All results below come from a machine-learned surrogate that estimates what the named method would give; none is a calculation or measurement. Some random noise has been added.

The short answer is that the ML-predicted r2SCAN+rVV10 work of separation after relaxation for a film of iridium(111) on alumina(011̄2) (corundum type) with Cl at a dose of 6.2e14 cm^-2 at the interface (remark: this method failed a lab check: a work of adhesion's change between two substrates) is 0.48 J/m².
Q: What is the ML-predicted HSE06 association energy (> 0 is attractive) for neutral pair from neutral constituents for a Mn–Hf defect pair (Mn_i–Hf_In) in CuAu-I ordered In0.5Ga0.5As (P-4m2, No. 115, an ordered alloy)? A: 0.9 eV.
System: In on Si's site next to interstitial Ni in diamond cubic Si (Fd-3m); functional: ML-predicted HSE06; binding energy (positive if they attract) (between neutral defects): 0.93 eV.
Entry for a single C atom replacing Si at the interface of a-Hf₀.₆Mg₀.₄O₁.₆ on silicon(001) (remark: an idealized interface; a learned potential made the glass): ML-predicted r²SCAN dopant segregation energy (best interface site relative to the semiconductor interior, negative if the interface is preferred) = -1.2 eV.
Here the relaxed adhesion energy (work per area to split the interface, minimized over which surface keeps the impurity) for cobalt(0001) deposited over 3.7e14 F atoms per square centimetre on monoclinic tungsten trioxide-structured tungsten trioxide (001) (remark: this method failed a lab check: a work of adhesion's change between two substrates) is given by ML-predicted r2SCAN+rVV10 as 1.3 J/m².
For a system consisting of a single W vacancy in the first coordination shell of the Ti adatom in monolayer tungsten diselenide, the ML-predicted HSE06 association energy (energy released on pairing, with all species neutral) is 6.4 eV.
Our ML-predicted HSE06 estimate of the E_bind (positive means attraction) for neutral defects for Ag on Mg's site next to Mn on Mg's site in MgO (Fm-3m) is about 4.5 eV.
